According to ML-r²SCAN, an orthorhombic NaMgSb(001) slab (space group No. 61) has an E_vac − E_VBM of 3.4 eV.
According to ML-r2SCAN+rVV10, a monoclinic C9H17NO3(101) slab (space group No. 4) has an E_vac − E_VBM of 5.7 eV.
At the ML-r2SCAN+rVV10 level, a monoclinic Ca4SeO3(31-1) slab (space group No. 12) shows an E_vac − E_VBM of 4.1 eV.
According to ML-r²SCAN, the (100) surface of Mg2Si3O8 (space group P4332) has an E_vac − E_VBM of 6.5 eV.
At the ML-r²SCAN level, a monoclinic GeSc3(BO3)4(11-1) slab (space group No. 15) shows an E_vac − E_VBM of 6.1 eV.
According to ML-r²SCAN, a monoclinic Po7Ge4O22(010) slab (space group No. 15) has an E_vac − E_VBM of 6.5 eV.
At the ML-r²SCAN level, a monoclinic Na4Ca2MgMoO9(101) slab (space group No. 4) shows an E_vac − E_VBM of 4.1 eV.
According to ML-r2SCAN+rVV10, a trigonal NaLi5Zn3S6(10-11) slab (space group No. 157) has an E_vac − E_VBM of 5.0 eV.
According to ML-r2SCAN+rVV10, the (100) surface of Hg3BeS4 (space group P-43m) has an E_vac − E_VBM of 5.8 eV.
According to ML-r²SCAN, a monoclinic FePaO4(010) slab (space group No. 13) has an E_vac − E_VBM of 6.4 eV.
According to ML-r²SCAN, an orthorhombic Ba4AgAuO6(110) slab (space group No. 63) has an E_vac − E_VBM of 3.1 eV.
At the ML-r2SCAN+rVV10 level, a hexagonal YCl2(0001) slab (space group No. 194) shows an E_vac − E_VBM of 4.4 eV.